Sn2KGe3 (Cmcm); ML-r2SCAN; resistivity at 300 K 56 μΩ cm
HfY4Li7Si8 (I4/mmm); ML-r2SCAN; resistivity at 300 K 46.1 μΩ cm
Ru3K2 (Immm); ML-r2SCAN; resistivity at 300 K 22.9 μΩ cm
MgCuAs2 (P63/mcm); ML-r2SCAN; resistivity at 300 K 34.8 μΩ cm
Sn3Ru9Ho3Si2 (P-62m); ML-r2SCAN; resistivity at 300 K 69 μΩ cm
Ru4Y3Si12 (Cmce); ML-PBEsol; resistivity at 300 K 108 μΩ cm
Sm2MnP2 (P63/mmc); ML-r2SCAN; resistivity at 300 K 70 μΩ cm
Cu6CaAs2 (P4/mmm); ML-PBEsol; resistivity at 300 K 14.2 μΩ cm
LaGe2 (Cmcm); ML-r2SCAN; resistivity at 300 K 48 μΩ cm
NiZrHf (P21/c); ML-r2SCAN; resistivity at 300 K 113 μΩ cm
MnTa (Fd-3m); ML-r2SCAN; resistivity at 300 K 46.3 μΩ cm
CuCaP2 (P-6m2); ML-PBEsol + spin-orbit coupling; resistivity at 300 K 27.2 μΩ cm
Mg2NbB6 (P6/mmm); ML-PBEsol; resistivity at 300 K 10.4 μΩ cm
Ag2Eu2Ca (P4/mbm); ML-r2SCAN; resistivity at 300 K 37.9 μΩ cm
MnPtAl2 (P4332); ML-r2SCAN; resistivity at 300 K 41.2 μΩ cm
Si3Ag4Au4 (P21/c); ML-r2SCAN; resistivity at 300 K 27.2 μΩ cm
Ni7Zn2Ga3 (Fmmm); ML-PBEsol; resistivity at 300 K 8.2 μΩ cm
HgCdZn4 (Pmc21); ML-r2SCAN; resistivity at 300 K 12.3 μΩ cm
Ti6TlO4N4 (P21/m); ML-r2SCAN; resistivity at 300 K 80 μΩ cm
Mo2C (P-31m); ML-r2SCAN; resistivity at 300 K 49 μΩ cm
TaNb2As (I-4); ML-PBEsol + spin-orbit coupling; resistivity at 300 K 150 μΩ cm
PdZr5 (P4/mmm); ML-r2SCAN; resistivity at 300 K 50 μΩ cm
Ti2Hf4La (P-3m1); ML-r2SCAN; resistivity at 300 K 97 μΩ cm
Pt4Co2Fe2Sc3 (C2/m); ML-r2SCAN; resistivity at 300 K 37.7 μΩ cm